# Neural-network predictions for real and hypothetical materials (not simulated directly)

cubic potassium hexafluoronickelate(IV) (#225) by ML-r²SCAN + SOC → r2SCAN Eg w/ SOC 2.59 eV
trigonal O5RaSrW (#144) by ML-r²SCAN + SOC → r2SCAN Eg w/ SOC 3.53 eV
monoclinic Ca3O6Sc2 (#6) by ML-r²SCAN + SOC → r2SCAN Eg w/ SOC 3.67 eV
monoclinic As9BHg3K3S19 (#14) by ML-r²SCAN + SOC → r2SCAN Eg w/ SOC 1.54 eV
monoclinic Ag2CuF19Hg3Pd2 (#8) by ML-r²SCAN + SOC → r2SCAN Eg w/ SOC 0.40 eV
orthorhombic cesium tellurium chloride (#21) by ML-r²SCAN + SOC → r2SCAN Eg w/ SOC 2.53 eV
monoclinic Bi4Ge6S3Se9 (#11) by ML-r²SCAN + SOC → r2SCAN Eg w/ SOC 0.36 eV
H28C28SeBr5ClO12 (I4) by ML-r²SCAN + SOC → r2SCAN Eg w/ SOC 3.17 eV
monoclinic FeP2S6Sb (#4) by ML-r²SCAN + SOC → r2SCAN Eg w/ SOC 0.75 eV
monoclinic As2CsNaSn2 (#8) by ML-r²SCAN + SOC → r2SCAN Eg w/ SOC 0.55 eV
cubic F6NbTl (#225) by ML-r²SCAN + SOC → r2SCAN Eg w/ SOC 4.49 eV
Sr2LaPaS6 (R3) by ML-r²SCAN + SOC → r2SCAN Eg w/ SOC 2.18 eV
orthorhombic Cs2GaLiP2 (#72) by ML-r²SCAN + SOC → r2SCAN Eg w/ SOC 1.54 eV
monoclinic Br10CsK6NaTl2 (#12) by ML-r²SCAN + SOC → r2SCAN Eg w/ SOC 3.94 eV
monoclinic Mo3Nb4O22Sn3 (#4) by ML-r²SCAN + SOC → r2SCAN Eg w/ SOC 1.59 eV
tetragonal AgF4ReTe2 (#113) by ML-r²SCAN + SOC → r2SCAN Eg w/ SOC 0.97 eV
triclinic BaLa2O8Te (#2) by ML-r²SCAN + SOC → r2SCAN Eg w/ SOC 3.12 eV
triclinic In3Sb6Sr8Te23Y (#1) by ML-r²SCAN + SOC → r2SCAN Eg w/ SOC 0.92 eV
monoclinic CGe4N6Y2 (#14) by ML-r²SCAN + SOC → r2SCAN Eg w/ SOC 3.06 eV
monoclinic C6H8MgCl2B2 (#4) by ML-r²SCAN + SOC → r2SCAN Eg w/ SOC 4.28 eV
tetragonal Al3B4Er3S12 (#122) by ML-r²SCAN + SOC (remark: 4f levels left out) → r2SCAN Eg w/ SOC 1.56 eV
In3AsSe3 (Pmmm) by ML-r²SCAN + SOC → r2SCAN Eg w/ SOC 0.25 eV
orthorhombic K2NiSi2 (#63) by ML-r²SCAN + SOC → r2SCAN Eg w/ SOC 0.50 eV
AgPdAuO4 (Imma) by ML-r²SCAN + SOC → r2SCAN Eg w/ SOC 0.21 eV